Estimates, from a fitted model

# ML-estimated Young's modulus [GPa]; ML-estimated highest phonon frequency [cm⁻¹]; ML-estimated Debye temperature [kelvin]; ML-estimated formation enthalpy [eV/atom]
Ti<sub>0.4</sub>Cr<sub>0.6</sub>B<sub>2</sub> | 536 948 1100 -0.68
TbH<sub>1.2</sub>Cl<sub>0.8</sub> | 74 979 280 -1.42
Sr(AgO)<sub>2</sub> | 70 472 240 -1.33
Cr<sub>2.08</sub>V<sub>0.92</sub>Ga | 203 295 470 -0.17
Sr<sub>4</sub>Sb<sub>2</sub>O | 69 291 240 -1.72
Tm2MgGe2 | 140 262 330 -0.80
Cr<sub>2.32</sub>Ni<sub>3.68</sub> | 249 286 490 0.00
Ag<sub>3</sub>Pt | 119 183 240 -0.02